Values estimated by a neural network for known or invented materials (not simulated directly):

compound  symmetry  theory  remark  top zone-centre optical mode [1/cm]
V₂N₃  Cmcm  ML-r2SCAN  without LO-TO splitting  903
niobyl phosphate  Pca2₁  ML-r2SCAN+U  without LO-TO splitting  1204
CrY₃O₆  P-1  ML-r2SCAN  without LO-TO splitting  656
sodium aluminum tungstate  C2/c  ML-r2SCAN  without LO-TO splitting  1024
InBi₂K₃S₆  P2/m  ML-r2SCAN  without LO-TO splitting  274
Ga₈Ca₈O₁₉  Cm  ML-HSE06  without LO-TO splitting  784
Re₂SnO₈  P-3m1  ML-HSE06  without LO-TO splitting  1055
MgPbCaCl₆  I-42d  ML-r2SCAN+rVV10  without LO-TO splitting  308
HoInO3  Pnma  ML-r2SCAN+U  without LO-TO splitting  641
MoCoYO₆  P312  ML-r2SCAN  without LO-TO splitting  784
barium selenate  P2₁/c  ML-r2SCAN  without LO-TO splitting  903
Al₅CuSe₈  P-42m  ML-r2SCAN+rVV10  without LO-TO splitting  428
NiMn₃Ho₂O₉  P2₁/c  ML-PBEsol+U  without LO-TO splitting  625
PdBa₆Na₂  P6/mmm  ML-r2SCAN  without LO-TO splitting  137
CaZnSe₂O₈  R-3  ML-r2SCAN  without LO-TO splitting  901
tantalum monoxide  Pm-3m  ML-r2SCAN  without LO-TO splitting  507
CsLiBiSbSe4  Pmm2  ML-r2SCAN  without LO-TO splitting  296
Ta₂Sb₂Se₅O₅  R3  ML-r2SCAN+U  without LO-TO splitting  775
HfCu₂Sn₂O₅  C2/m  ML-PBE0  without LO-TO splitting  734
ScMg₂SbO₆  R3  ML-PBEsol+U  without LO-TO splitting  703
Gd2Th2UO10  R-3m  ML-r2SCAN  without LO-TO splitting  636
strontium tetrafluoroborate  C2/m  ML-r2SCAN  without LO-TO splitting  1141
apatite-type calcium fluorovanadate  -  ML-r2SCAN  without LO-TO splitting  928
WTlYO₆  P-1  ML-r2SCAN  without LO-TO splitting  828